A machine-learned model estimated all of the following values to approximate the stated functional; they are not calculations or measurements. Some random noise has been added.

For reference, the ML-predicted r²SCAN+rVV10 relaxed film-substrate work of separation for an overlayer of chromium (110) on A-type sesquioxide-structured lanthanum oxide (0001) with 4.7 atoms/nm² of B at the buried interface (remark: this method failed a lab check: a work of adhesion's change between two substrates) is about 1.74 J/m2.
In ML-predicted r²SCAN, the energy of segregation (dopant at the optimal interface site minus dopant in the semiconductor) associated with Mo at an interstitial site where Au3Zn meets silicon (111) (remark: an idealized interface) is -1.1 eV.
Within the ML-predicted HSE06 approximation, the pair binding energy (positive if bound) for neutral defects for Bi on Si's site next to Se on Si's site in zinc-blende SiGe (F-43m, an ordered alloy) takes the value 0.14 eV.
Our ML-predicted r²SCAN estimate of the segregation energy for an interstitial Ru atom at the interface of PdGa on silicon (100) (remark: an idealized interface) is -1.3 eV.
Within the ML-predicted HSE06 approximation, the binding energy (positive if they attract) (between neutral defects) for the complex formed by an Au-on-Si substitution and a Na-on-Ge substitution in zincblende GeSi (F-43m, atomically ordered alloy) takes the value 1.71 eV.
With ML-predicted HSE06, the binding energy (energy released on pairing) for neutral pair from neutral constituents for the Ni_Si-Sn_Si complex in diamond cubic elemental silicon (Fd-3m) is 0.12 eV.
Evaluating the pair binding energy for 1L molybdenum diselenide with a single Ag atom replacing Mo sitting right next to Bi occupying one Mo site (remark: all defects neutral) with ML-predicted HSE06 gives about 0.9 eV.
We consider one Ti atom in an interstitial position at an interface site in the Mo3Ga/silicon (110) stack (remark: an idealized interface), for which the ML-predicted r²SCAN energy of segregation (dopant at the optimal interface site minus dopant in the semiconductor) is about -1.90 eV.
With ML-predicted HSE06, the association energy (neutral pair from neutral constituents, > 0 is attractive) for a nearest-neighbor Hf_i–F_Si pair in elemental silicon (Si) is 2.88 eV.
Going by ML-predicted r²SCAN, the interfacial work of separation for tungsten (110) on tantalum nitride (10-10) (tungsten carbide type) with 1/3 ML of O where the two meet (remark: not checked against measurements) should be 1.02 J/m2.
With exchange and correlation described by ML-predicted HSE06, the binding energy Eb for neutral pair from neutral constituents (energy cost of separating the pair) for Te on Si's site next to interstitial Pt in diamond cubic Si (Fd-3m) is 1.1 eV.
